formula, symmetry, theory, result
Nb4Zn8Ni3Pd, F-43m, ML-r²SCAN, absorption of a small sphere in water (700 to 1350 nm) 3.9 μm²/μm³
trigonal PtSe₂(0001) on orthorhombic OsP₂(101), -, ML-r²SCAN+rVV10, shortest distance across 2.4 Å